Surrogate-model predictions

ML-predicted HSE gives La migration by the vacancy mechanism in YOF (space group R-3m) (rhombohedral, on Y's site, paired with a vacancy of Y, charge -3) a migration barrier of 3.13 eV.
surrogate r²SCAN predicts that diffusion of the Sb_Mo-V_Mo complex in molybdenum (Mo) has a migration barrier of 1.73 eV.